Properties predicted by machine learning for materials that may not exist (not simulated directly):

In2GeS [I-42d, tetragonal] by ML-r2SCAN+rVV10 (remark: without LO-TO splitting) => ω_max(Γ) 279 cm^-1
(H3O)2SnF6 [Pbcn, orthorhombic] by ML-HSE06 => predicted E_g 7.7 eV
YNi on Ge(111) by ML-r2SCAN with HSE06 band edges (remark: this method failed a lab check) => n-type Schottky barrier height 0.4 eV
Mg2Pd2Al(0 0 1) surface [Immm, orthorhombic] by ML-r2SCAN => specific surface energy 1.1 J/m2
BaHf0.25Ti0.75O3/PbZr0.25Sn0.75O3 heterostructure, (001) orientation, at the in-plane lattice constant of LaLuO3 by an ML model of a dielectric-dependent hybrid + spin-orbit coupling (remark: this method failed a lab check) => CBO (PbZr0.25Sn0.75O3 relative to BaHf0.25Ti0.75O3) 0.5 eV
InAlP (In fraction 0.5625)/AlAsSb (Sb fraction 0.1875) heterostructure, (110) orientation, at the in-plane lattice constant of Ge by ML-HSE06 + spin-orbit coupling (remark: this method failed a lab check) => VBO (In0.5625Al0.4375P relative to AlAs0.8125Sb0.1875) -0.5 eV
KBiO2 [Pbcn, orthorhombic] by ML-r2SCAN+rVV10 => formation energy per atom -1.5 eV/atom
InAl3Si2S2 [P-4m2, tetragonal] by ML-HSE06 => predicted E_g 1.4 eV
IrPO [Cm, monoclinic] by ML-r2SCAN => hole effective mass m_h* 0.7 m0
amorphous Ge38Sb24Se21Te17 by ML-r2SCAN with HSE06's shift (remark: a learned potential made the glass; this method failed a lab check) => predicted Tauc gap energy E_T 0.4 eV
Mg5Al5Ga2Pd2Pt2(20-21) surface [P-62m, hexagonal] by ML-r2SCAN => workfunction 4.0 eV
BaGa3N4(1 1 1) surface [P-43m, cubic] by ML-r2SCAN+rVV10 => specific surface energy 0.8 J/m2
Ta8Ti2Mo2IrPt [Pmm2, orthorhombic] by ML-r2SCAN => B_0 228 GPa
Be2RuS4 [P4122, tetragonal] by ML-r2SCAN => average electron effective mass 1.6 m0
IrRu on a-ZrO2 by ML-r2SCAN (remark: a learned potential made the glass; this method failed a lab check) => EWF 4.6 eV
AgCuZnSiTeSe3 [P1], neutral Cu vacancy, Cu-rich by ML-r2SCAN => formation energy E_f 0.2 eV